Y4PdGa3 (Imm2, no. 44) by ML-r2SCAN → resistivity × MFP, worst axis 66 ×10⁻¹⁶ Ω m²
Li2Se2O7 (P-1, no. 2) by ML-r2SCAN → vibrational free energy at 1000 K -205 meV/atom
Pd4Zn3 (R-3, no. 148) by ML-r2SCAN → interband ε2 at 1.25 eV 25.6
CaZrP2 (R-3m) by ML-r2SCAN → interband ε2 at 1.5 eV 20.2
ZnAs4O8 (Cm) by ML-r²SCAN+U and HSE06 → piezoelectric coefficient d33 maximized over crystal orientation 17.7 pC/N
NiFePtAl (Pmmm, no. 47) by ML-r2SCAN → transverse acoustic velocity 2.66 km s⁻¹
Ca3CoMnO6 (C2/c) by ML-r²SCAN+U shifted to the HSE06 gap → maximum theoretical PV efficiency for a 0.5-micrometer-thick absorber (direct absorption only) 0.7 %
Y2Ir5Zn5 (Pmmm, no. 47) by ML-r2SCAN → interband ε2 at 2 eV 16.8
Ag3GeSc3O8 (C2/m, no. 12) by ML-r2SCAN → ΔE(VB1–VB2) 0.322 eV
Zn4CdAg2HgS7 (I-42m, no. 121) by ML-r2SCAN → highest long-wavelength LO phonon frequency ωLO 329 cm-1
WZn3 (I4/mmm, no. 139) by ML-r2SCAN → electrical resistivity times electron mean free path (ρ·λ) for transport along the best axis 16.2 ×10⁻¹⁶ Ω m²
MnGa4P4Se (R3m, no. 160) by ML-HSE06 → total magnetic moment per atom 0.000 μB per atom
Ti7Ru (I-42m, no. 121) by ML-r2SCAN → elastic modulus 109 GPa
NaReSiO6 (C2/c, no. 15) by ML-r²SCAN shifted to the HSE06 gap → maximum theoretical PV efficiency for a 0.5-micrometer-thick absorber (direct absorption only) 0.7 %
ScInRh2O6 (P-1, no. 2) by ML-r2SCAN → max. polar LO freq. 695 cm-1
TlAc2ClO8 (C2/m) by ML-r²SCAN with spin–orbit coupling → spin-splitting coefficient αVB 0.0000 eV Å